Approximate values from a learned model for materials that may not exist (not first-principles results)

LaSc0.25In0.75O3/PbSn0.5Ti0.5O3 on SrTiO3(001) by an ML model of a dielectric-dependent hybrid+SOC (remark: this method failed a lab check) => band offset VBM(first layer) − VBM(second layer) -0.67 eV
Ti₂Ga₃ on a ZnO (0001) substrate by ML-r²SCAN with HSE06 band edges (remark: this method failed a lab check) => Ec − EF at the interface -0.88 eV
amorphous Sb11Se76Te13 by ML-r²SCAN+D3 (remark: a learned potential made the glass) => formation energy per atom (ΔEf) 0.04 eV per atom
Hg0.5Zn0.5Se/In0.75Ga0.25P on InP(001) by ML-HSE06+SOC (remark: this method failed a lab check) => band offset CBM(second layer) − CBM(first layer) 0.63 eV
rhombohedral LaSiTe₃ [R3̄, rhombohedral] by ML-HSE => estimated bandgap 1.83 eV
orthorhombic CdGaPS [Pca2₁, orthorhombic], Sᵢ by ML-r²SCAN+rVV10 with HSE06 band edges (remark: further charges may be stable) => (+1/0) CTL above the VBM 0.50 eV
RuSi (110) with a CuPd (110) overlayer by ML-r²SCAN+rVV10 (remark: this method failed a lab check) => ideal work of separation (W_sep) 3.67 J/m^2
NiIn2GeN4 [I-42m] by ML-r²SCAN => isotopically pure average lattice thermal conductivity at 300 K (r2SCAN, BTE) 34 W/m-K